{"formula": "GdYO3", "sg": "Pnma", "case": "(100) surface", "xc": "ML-r2SCAN meta-GGA", "predicted Eg(surface) [eV]": 3.40}
{"formula": "Cu3VSe4", "sg": "P-43m", "case": "(100) surface", "xc": "ML-r2SCAN+rVV10", "predicted Eg(surface) [eV]": 0.85}
{"formula": "TiNbO4", "sg": "C2/m", "case": "(001) surface", "xc": "ML-r2SCAN meta-GGA", "predicted Eg(surface) [eV]": 0.38}
{"formula": "KLiMgTe2", "sg": "I-4m2", "case": "(100) surface", "xc": "ML-r2SCAN meta-GGA", "predicted Eg(surface) [eV]": 2.51}
{"formula": "CsNa7Co2O6", "sg": "Pnma", "case": "(101) surface", "xc": "ML-r2SCAN+U", "predicted Eg(surface) [eV]": 1.18}
{"formula": "B6Se", "sg": "R-3m", "case": "(01-12) surface", "xc": "ML-r2SCAN meta-GGA", "predicted Eg(surface) [eV]": 1.86}
{"formula": "KBaP", "sg": "F-43m", "case": "(211) surface", "xc": "ML-r2SCAN meta-GGA", "predicted Eg(surface) [eV]": 0.88}
{"formula": "C12H24HgI2O6", "sg": "C2/m", "case": "(101) surface", "xc": "ML-r2SCAN+rVV10", "predicted Eg(surface) [eV]": 3.12}
{"formula": "KNaCuSn4O10", "sg": "P-1", "case": "(01-1) surface", "xc": "ML-r2SCAN meta-GGA", "predicted Eg(surface) [eV]": 0.89}
{"formula": "BeTiN2", "sg": "I-42d", "case": "(110) surface", "xc": "ML-r2SCAN meta-GGA", "predicted Eg(surface) [eV]": 2.30}
{"formula": "Nd2CoFeO6", "sg": "R-3", "case": "(0001) surface", "xc": "ML-r2SCAN+U", "remark": "4f levels left out", "predicted Eg(surface) [eV]": 1.48}
{"formula": "AgAl5Se8", "sg": "P-42m", "case": "(101) surface", "xc": "ML-r2SCAN meta-GGA", "predicted Eg(surface) [eV]": 1.55}
{"formula": "Sr2ZrF8", "sg": "Pnma", "case": "(100) surface", "xc": "ML-r2SCAN meta-GGA", "predicted Eg(surface) [eV]": 6.63}
{"formula": "potassium metathiosilicate", "sg": "Cmc2_1", "case": "(100) surface", "xc": "ML-r2SCAN meta-GGA", "predicted Eg(surface) [eV]": 3.24}
{"formula": "AlVO4", "sg": "Cmcm", "case": "(011) surface", "xc": "ML-r2SCAN meta-GGA", "predicted Eg(surface) [eV]": 2.92}
{"formula": "NiGe2O5", "sg": "Cmcm", "case": "(131) surface", "xc": "ML-r2SCAN+U", "predicted Eg(surface) [eV]": 2.14}